Machine-learning estimates, not calculations

| Crystal | Space group | Case | Functional | Result |
|---|---|---|---|---|
| monoclinic HfO2 | P21/c | complex of the V_Hf defect and interstitial O at nearest-neighbour separation | estimated HSE06 | energy released by the reaction v_Hf(-4) + O_i(0) → v_Hf–O_i(-4) 1.27 eV |
| 4H-SiC | - | Pd_Si-Fe_i pair | ML-HSE06 | equilibrium binding energy at the conduction band's bottom 0.83 eV |